ML-HSE gives Ca4Ga3O3(BO3)3(CO3) (P63) an ion-clamped dielectric constant of 2.92.
ML-r²SCAN gives CrO3 (P21/c) a r2SCAN high-frequency relative permittivity of 3.83.
ML-r²SCAN gives the calcium yttrium selenide CaY₂Se₄ (Imma) an ion-clamped dielectric constant of 5.97.
ML-r²SCAN predicts that HfSi2O6 (R3) has an ion-clamped dielectric constant of 2.67.
ML-HSE gives ordered MoSe₀.₅S₁.₅ (P3m1) an ion-clamped dielectric constant of 11.7.
ML-r²SCAN and HSE06 predicts that the copper molybdenum oxide Cu₃MoO₆ (Ia-3) has an ion-clamped dielectric constant of 5.87.
ML-HSE predicts that Ge₃MoO₆ (R-3) has an ion-clamped dielectric constant of 4.83.
ML-r²SCAN predicts that Pr₂La₃Sb₅S₁₅ (P2₁/c) has a r2SCAN high-frequency relative permittivity of 8.6.
ML-HSE predicts that TlSrVO4 (Pnma) has an ion-clamped dielectric constant of 3.88.
ML-HSE gives CaY2Be2Si2O10 (P-1) an ion-clamped dielectric constant of 3.12.
ML-HSE gives Cs4Rb6Ru5Cl12F18 (Fm-3m) an ion-clamped dielectric constant of 2.53.
ML-r²SCAN+U and HSE06 gives the vanadium oxide V₇O₉ (R3c) an ion-clamped dielectric constant of 8.7.